# Surrogate-model predictions for known or invented materials (not calculations)

When the francium bismuth cadmium chloride Fr4Bi2CdCl12 in P4mm is calculated with ML-r²SCAN and r²SCAN+rVV10, the εs is 9.2.

We ran ML-DFT (r2SCAN) on the indium titanium nitride InTi3N2 in P63/mmc and found that its free-carrier plasma frequency is 2.75 eV.

We ran ML-hybrid DFT (HSE06) on Ta12TeO33 in C2 and found that its high-frequency relative permittivity is 4.37.

When a dilute Mn solute in Ru in P63/mmc is calculated with ML-DFT (r2SCAN), the enthalpy of dissolution of the solute from its elemental form is 0.14 eV.

We ran ML-DFT (r2SCAN) on the NbB2/AlN (10-10) metal-semiconductor junction and found that its interface energy is 2.41 J/m².

We ran ML-r²SCAN+rVV10 on NaYS2 (10-14)/CoGa (110) (remark: this method failed a lab check) and found that its work of separation W_sep is 1.02 J/m².

When the C14H10O8(11-2) surface in C2/c is calculated with ML-DFT (r2SCAN), the surface energy σ is 0.18 J/m².

We ran ML-r²SCAN and r²SCAN+rVV10 on Rb2BeSiSe4 in Fddd and found that its high-frequency relative permittivity is 3.96.

We ran ML-DFT (r2SCAN) on a dilute Si solute in body-centered tetragonal In and found that its enthalpy of dissolution of the solute from its elemental form is 1.24 eV.

We ran ML-r²SCAN+rVV10 on Y2MgS4 in Pnma (at 300 K) and found that its isotope-pure lattice thermal conductivity (LTC) is 4.3 W/m·K.

When La5Pa2Nb3O20 in C2/c is calculated with ML-hybrid DFT (HSE06), the estimated E_gap is 4.75 eV.

When a (010) slab of CaFeNi2 intermetallic in P21/m is calculated with ML-DFT (r2SCAN), the surface energy σ is 1.36 J/m².

We ran ML-DFT (r2SCAN) on InSiS3 in R-3 and found that its enthalpy of formation is -0.70 eV/atom.

We ran ML-r²SCAN+rVV10 on ZrSe2 monolayer on a Tl (0001) electrode and found that its work of adhesion W_adh for rigid separation is 0.62 J/m².

We ran ML-DFT (r2SCAN) on K8MoW7Cl42F6 in P-1 and found that its enthalpy of formation is -1.64 eV/atom.

We ran ML-r²SCAN+rVV10 with HSE06 band edges on the hexagonal MoTe2 (0001)/Cs2P3 (100) interface and found that its valence band offset ΔEv (positive if lower in Cs2P3) is -0.71 eV.

When the Ti5Cr9Fe4Ru4W(010) surface in P1 is calculated with an ML model of the study of adsorption in HSE06+D4 (starting from r²SCAN's structures), the energy of adsorption of CO from the D4-corrected HSE06 hybrid functional is -2.85 eV.

We ran ML-r²SCAN+U on a neutral O vacancy in NH4Fe(HAsO4)2 in P-1 (O-rich) and found that its E_f is 2.02 eV.

When Ca3YAg3 intermetallic in Pnma is calculated with ML-DFT (r2SCAN), the free-carrier plasma frequency is 2.40 eV.

We ran ML-r²SCAN+rVV10 on CaCN2 (11-20)/Sn2S3 (101) (remark: this method failed a lab check) and found that its work of separation W_sep is 0.41 J/m².

When SrLaSn intermetallic in P63/mmc is calculated with ML-DFT (r2SCAN), the bulk elastic modulus is 38.9 GPa.

When melt-quenched amorphous Si0.53Mg0.39Ti0.08O1.073N0.358 is calculated with an ML model of a learned potential, the ρ is 2.78 g cm⁻³.

We ran ML-DFT (r2SCAN) on YCo2In2 intermetallic in P4/nmm and found that its free-carrier plasma frequency is 2.64 eV.

We ran ML-r²SCAN+rVV10 on the Pb6Y2HfSn2Se13(1-10) surface in P-1 and found that its E_vac − E_VBM is 4.79 eV.

We ran ML-DFT (r2SCAN) on the YSi2Ge2(107) surface in I4/mmm and found that its work function is 4.15 eV.

We ran ML-r²SCAN+rVV10 on W23Sn3Bi3 in P4/nmm and found that its estimated E_gap is 0.00 eV.

When monolayer MoSSe (Se side down) on TiTe2 is calculated with ML-r²SCAN+rVV10, the work of adhesion W_adh for rigid separation is 0.28 J/m².

We ran an ML model of a learned potential on melt-quenched amorphous Ge42As16Se42 and found that its ρ is 4.63 g cm⁻³.

When AlF3 (10-11) covered by YbHg (100) is calculated with ML-r²SCAN+rVV10 with HSE06 band edges (remark: this method failed a lab check), the barrier height ΦBn is 2.27 eV.

When Sc4InAl3 intermetallic in Pmma is calculated with ML-DFT (r2SCAN), the free-carrier plasma frequency is 2.92 eV.

We ran ML-DFT (r2SCAN) on Zr3Ag2Al7 in R-3m and found that its free-carrier plasma frequency is 2.83 eV.

We ran ML-hybrid DFT (HSE06) on CoSeO4·5H2O in P-1 and found that its high-frequency relative permittivity is 2.47.